Machine-learning estimates, not calculations

We ran surrogate HSE06 on Ta substituting for Hf complexed with a Cu interstitial defect in ferroelectric orthorhombic hafnium(IV) oxide (remark: shallow levels aren't counted) and found that its transition level ε(−3/−2) measured from the VBM is 5.29 eV.